Estimated by a model fitted to DFT

- 3C-SiC, vacancy-assisted Hf on Si sites (with V_Si) in charge state +2: ML-estimated r2SCAN energy barrier for diffusion (excluding formation) 5.59 eV
- rock-salt MgO, hafnium in place of one magnesium atom paired with an extra, interstitial carbon atom: estimated HSE06 binding energy (positive if they attract) (Hf_Mg(0) + C_i(-2) → Hf_Mg–C_i(-2)) 1.71 eV
- monoclinic ZrO2 (space group P21/c), In at a site normally held by Zr adjacent to Nb substituting for Zr: ML-estimated HSE06 binding energy (positive if they attract) (Fermi level at the conduction band's bottom) -0.13 eV
- rutile SnO2, Cl_i interstitial beside substitutional Se on the O sublattice: estimated HSE06 (remark: shallow levels aren't counted) location of ε(+3/+1) above the valence band edge 0.76 eV
- C-type Sc2O3, complex of the Sc monovacancy and the V_Sc defect at nearest-neighbour separation: ML-estimated HSE06 (remark: shallow levels aren't counted) (0/-2) level measured from the valence band maximum 1.82 eV
- polar orthorhombic HfO2 (space group Pca21), 1NN complex of Sr substituting for Hf with a single Al atom replacing Hf: ML-HSE06 binding energy (positive if they attract) (between neutral defects) 1.45 eV
- beta-Ga2O3, K_Ga-Li_Ga complex: ML-HSE06 binding energy in the neutral charge state 2.67 eV
- wurtzite ZnO, He_int in charge state +2: ML-predicted r2SCAN kinetic barrier to long-range diffusion 1.1 eV
- h-BN (space group P63/mmc), nearest-neighbour configuration of the F-on-N substitution and a single Ge atom replacing B: surrogate HSE06 (remark: shallow levels aren't counted) transition level above valence band (+1/0) 3.9 eV
- α-Al2O3, extra Cr atom between lattice sites in the first coordination shell of a single Cu interstitial: ML-estimated HSE06 neutral complex dissociation energy 1.74 eV
- zircon, ZrSiO4, empty Si lattice site directly beside Lu at a site normally held by Zr: surrogate HSE06 binding energy of the pair in charge state +1 1.33 eV
- anatase (TiO2), V_Ti-O_i pair: ML-predicted HSE06 (remark: shallow levels aren't counted) ε(+2/+1) − E_V 1.27 eV
- hexagonal La2O3 (space group P-3m1), S-on-O substitution and Sn on the La sublattice side by side: surrogate HSE06 (remark: shallow levels aren't counted) ε(-1/-3) − E_V 4.77 eV
- bixbyite In2O3, silver replacing an indium atom next to a nickel interstitial: estimated HSE06 binding energy for Ag_In(0) + Ni_i(+2) → Ag_In–Ni_i(+2) 0.72 eV
- wurtzite AlN, nearest-neighbour pair of a single Te atom replacing N and Fe on the Al sublattice: ML-estimated HSE06 binding energy at E_F = mid-gap 0.79 eV
- zinc-blende GaAs, gallium vacancy beside titanium replacing a gallium atom: estimated HSE06 pair binding energy for a Fermi level at mid-gap 0.91 eV